Properties predicted by machine learning for possibly hypothetical materials (not calculations)

Task: estimate the ML-r2SCAN meta-GGA result for a single Ge ↔ La site swap in lanthanum digermanide (space group Cmcm) (charge: 0).
Answer: close anti-site pair energy 3.32 eV

Q: What does ML-r2SCAN meta-GGA give for a single Ni ↔ Ti site swap in Ti$_{3}$Mn$_{2}$Nb$_{3}$Ni (space group Pm) (charge: 0)?
A: The close anti-site pair energy is 0.74 eV.

Task: estimate the ML-r2SCAN meta-GGA result for a single Pt ↔ Ti site swap in Pt$_{2}$TiIn (space group Fm$\bar{3}$m) (charge: 0).
Answer: close anti-site pair energy 1.00 eV

Q: What does ML-r2SCAN meta-GGA give for Sr and Ir on each other's sites in Sr5Ir3O12 (space group P-62m) (charge: 0)?
A: The close anti-site pair energy is 4.10 eV.

Task: estimate the ML-r2SCAN meta-GGA result for a single Ru ↔ Ge site swap in RuGe (space group P2$_{1}$3) (charge: 0).
Answer: close anti-site pair energy 2.59 eV

Task: estimate the ML-r2SCAN+rVV10 result for a single Ga ↔ Al site swap in AlGaSb$_{2}$ (space group R3m) (charge: 0).
Answer: close anti-site pair energy -0.08 eV

Task: estimate the ML-r2SCAN meta-GGA result for a single Rh ↔ Te site swap in CaRh$_{2}$TeO$_{6}$ (space group R3) (charge: 0).
Answer: close anti-site pair energy 1.53 eV

Task: estimate the ML-r2SCAN meta-GGA result for Y and Pd on each other's sites in Y2PdIn8 (space group P4/mmm) (charge: 0).
Answer: close anti-site pair energy 1.87 eV

Task: estimate the ML-r2SCAN meta-GGA result for Al and V on each other's sites in AlVO4 (space group I41/amd) (charge: 0).
Answer: close anti-site pair energy 2.69 eV

Task: estimate the ML-r2SCAN meta-GGA result for a single Cu ↔ Si site swap in ZrCuSi (space group Pnma) (charge: 0).
Answer: close anti-site pair energy 1.46 eV

Q: What does ML-r2SCAN+rVV10 give for a single Sn ↔ Yb site swap in YbSn$_{2}$ (space group Cmcm) (charge: 0)?
A: The close anti-site pair energy is 2.27 eV.

Task: estimate the ML-r2SCAN meta-GGA result for a single Pd ↔ Ta site swap in TaPd$_{6}$Sn (space group P4/mmm) (charge: 0).
Answer: close anti-site pair energy 1.19 eV

Q: What does ML-r2SCAN meta-GGA give for a single Ga ↔ Ir site swap in Mg$_{5}$Ga$_{3}$Ni$_{2}$Ir$_{3}$Pd$_{2}$ (space group P4/nmm) (charge: 0)?
A: The close anti-site pair energy is 0.91 eV.

Task: estimate the ML-r2SCAN meta-GGA result for Mo and W on each other's sites in ZrWMo (space group Imma) (charge: 0).
Answer: close anti-site pair energy -0.08 eV

Task: estimate the ML-r2SCAN meta-GGA result for a single Cu ↔ H site swap in C$_{6}$H$_{8}$CuIN$_{2}$ (space group P2$_{1}$/c) (charge: 0).
Answer: close anti-site pair energy 1.54 eV

Q: What does ML-r2SCAN+U give for a single Pt ↔ V site swap in PtV$_{2}$O$_{6}$ (space group P$\bar{1}$) (charge: 0)?
A: The close anti-site pair energy is 1.30 eV.

Q: What does ML-r2SCAN meta-GGA give for a single Cu ↔ Te site swap in GdCuOTe (space group P4/nmm) (charge: 0)?
A: The close anti-site pair energy is 4.66 eV.

Task: estimate the ML-r2SCAN+U result for a single Sr ↔ Ti site swap in SrTi$_{4}$O$_{8}$ (space group P$\bar{1}$) (charge: 0).
Answer: close anti-site pair energy 2.88 eV

Task: estimate the ML-r2SCAN meta-GGA result for a single Nb ↔ Au site swap in NbAu$_{3}$ (space group Pmmn) (charge: 0).
Answer: close anti-site pair energy 1.82 eV

Task: estimate the ML-r2SCAN meta-GGA result for a single Co ↔ Mg site swap in YMg$_{14}$Co (space group Pm) (charge: 0).
Answer: close anti-site pair energy 0.26 eV

Task: estimate the ML-r2SCAN meta-GGA result for a single Co ↔ Ca site swap in CaCoGe (space group P4/nmm) (charge: 0).
Answer: close anti-site pair energy 3.76 eV

Q: What does ML-r2SCAN meta-GGA give for a single Mo ↔ In site swap in In$_{3}$Mo$_{2}$S$_{7}$ (space group P$\bar{6}$) (charge: 0)?
A: The close anti-site pair energy is 3.49 eV.

Task: estimate the ML-r2SCAN meta-GGA result for B and Ge on each other's sites in Sc2Rh5GeB2 (space group P4/mbm) (charge: 0).
Answer: close anti-site pair energy 2.09 eV

Q: What does ML-r2SCAN meta-GGA give for a single Rh ↔ In site swap in RhIn (space group Pm$\bar{3}$m) (charge: 0)?
A: The close anti-site pair energy is 2.93 eV.

Task: estimate the ML-r2SCAN+U result for Sb and W on each other's sites in Ba2SbWO6 (space group Fm-3m) (charge: 0).
Answer: close anti-site pair energy 0.88 eV

Task: estimate the ML-r2SCAN meta-GGA result for a single Ti ↔ Pd site swap in TiTa$_{2}$Pd (space group P4mm) (charge: 0).
Answer: close anti-site pair energy 0.77 eV

Task: estimate the ML-r2SCAN+rVV10 result for a single Li ↔ Zn site swap in Li$_{3}$Zn$_{4}$AsS$_{8}$ (space group P$\bar{4}$) (charge: 0).
Answer: close anti-site pair energy 0.26 eV

Q: What does ML-r2SCAN meta-GGA give for a single La ↔ Sr site swap in Sr$_{2}$LaZn$_{3}$Ag (space group Pca2$_{1}$) (charge: 0)?
A: The close anti-site pair energy is -0.04 eV.

Q: What does ML-r2SCAN+rVV10 give for a single As ↔ Al site swap in aluminum arsenide (space group F$\bar{4}$3m) (charge: 0)?
A: The close anti-site pair energy is 3.37 eV.

Task: estimate the ML-r2SCAN meta-GGA result for Ba and Ca on each other's sites in BaCa7O8 (space group Cm) (charge: 0).
Answer: close anti-site pair energy -0.14 eV

Task: estimate the ML-r2SCAN meta-GGA result for a single Ti ↔ Hf site swap in Hf$_{3}$Ti$_{2}$Ge$_{3}$ (space group P6$_{3}$/mcm) (charge: 0).
Answer: close anti-site pair energy 0.60 eV

Task: estimate the ML-r2SCAN meta-GGA result for a single Pd ↔ Ti site swap in BaLaTa$_{2}$Ti$_{2}$Pd$_{2}$ (space group Amm2) (charge: 0).
Answer: close anti-site pair energy 0.84 eV